Estimates for ideal, clean interfaces

## Fm-3m Co(110) on P63mc CdS(10-10)
ML-predicted r2SCAN+rVV10 results
remark: this method failed a lab check: work of separation
work of separation per unit area: 1.7 J/m²

## interface between Al₃Sc(111) and LaOCl(001) (matlockite type)
ML-predicted r2SCAN+rVV10 results
remark: this method failed a lab check: a work of adhesion's change between two substrates
interface separation energy: 0.4 J/m²

## Pm-3m MgAu(110) on Fdd2 Sr₃As₄(010)
ML-predicted r2SCAN+rVV10 results
remark: this method failed a lab check: work of separation
work of separation per unit area: 0.9 J/m²

## Pm-3m YMg(100) on Cmcm ZrSi₂(001)
ML-predicted r2SCAN+rVV10 results
work of separation per unit area: 2.6 J/m²

## AgMg(110) on In2O3(11−20) (corundum structure)
ML-predicted r2SCAN+rVV10 results
remark: this method failed a lab check: a work of adhesion's change between two substrates
interface separation energy: 1.7 J/m²

## Cmcm CaAg(111) on P6/mmm ZrB₂(10-11)
ML-predicted r2SCAN+rVV10 results
work of separation per unit area: 2 J/m²

## Fm-3m LaH₂(111) on R-3m Bi(0001)
ML-predicted r2SCAN+rVV10 results
work of separation per unit area: 0.9 J/m²

## Pnma PtSi(100) on P-6m2 LiPd(10-11)
ML-predicted r2SCAN+rVV10 results
work of separation per unit area: 2.8 J/m²

## Pm-3m HoTl(100) on Pnma Nb₂C(100)
ML-predicted r2SCAN+rVV10 results
work of separation per unit area: 3.6 J/m²

## Im-3m Fe(110) on P2₁3 CoSi(111)
ML-predicted r2SCAN+rVV10 results
work of separation per unit area: 4.1 J/m²

## I4/mcm Ta₂Ni(110) on Pnnm RuP₂(010)
ML-predicted r2SCAN+rVV10 results
remark: this method failed a lab check: work of separation
work of separation per unit area: 4.7 J/m²

## P4/mmm Sr₂Nb₅O₉(001) on Fm-3m LaSb(100)
ML-predicted r2SCAN+rVV10 results
work of separation per unit area: 0.9 J/m²